SrSc2Cu2 in I4/mmm, tetragonal
functional: ML-r²SCAN
volume: 23.2 Å³ per atom

Mg6TcO8 in Fm-3m, cubic
functional: ML-r²SCAN
elastic constant (C44): 114.7 GPa